These calculated values have been blurred a little, so none is exact

formula & symmetry & system & method & remark & result \\
\hline
4H-SiC & No. 186 & sulfur-silicon pair ($\mathrm{S_{C}}$–$\mathrm{Si_{C}}$) & approximate HSE06 & - & (2+/1+) defect level above the top of the valence band 2.49 eV \\
Mo & Im-3m & Ta migration by the vacancy mechanism, bcc, on Mo's site, paired with a vacancy of Mo & approximate r2SCAN & - & migration barrier for 3D diffusion 1.33 eV \\
ZnO & - & aluminum-nitrogen pair ($\mathrm{Al_{Zn}}$–$\mathrm{N_{O}}$) & approximate HSE06 & - & pairing energy (isolated defects minus complex) for ($\mathrm{Al_{Zn}}$–$\mathrm{N_{O}}$)$^{1+}$ formed from $\mathrm{Al_{Zn}}^{1+}$ + $\mathrm{N_{O}}^{0}$ -0.09 eV \\
hexagonal BN & - & migration of the argon interstitial, net charge 0 & approximate r2SCAN & - & E$_m$ in the (0 0 1) plane 0.05 eV \\
AlAs & - & beryllium-tellurium pair ($\mathrm{Be_{Al}}$–$\mathrm{Te_{As}}$) & approximate HSE06 & - & pairing energy (isolated defects minus complex) for neutral defects 3.03 eV \\
monoclinic ZrO2 & P21/c & Ca on Zr's site next to Ta on Zr's site & approximate HSE06 & - & (1-/2-) defect level above the top of the valence band 4.68 eV \\
zinc-blende BAs & - & migration of the molybdenum interstitial, net charge 0 & approximate r2SCAN & In r2SCAN the search met a form with two or more host atoms on other elements' sites, 2.7 eV under the path's top & migration barrier for 3D diffusion 3.15 eV \\
AlN & - & hafnium-scandium pair ($\mathrm{Hf_{Al}}$–$\mathrm{Sc_{Al}}$) & approximate HSE06 & - & pairing energy (isolated defects minus complex) for ($\mathrm{Hf_{Al}}$–$\mathrm{Sc_{Al}}$)$^{0}$ formed from $\mathrm{Hf_{Al}}^{0}$ + $\mathrm{Sc_{Al}}^{0}$ 0.81 eV \\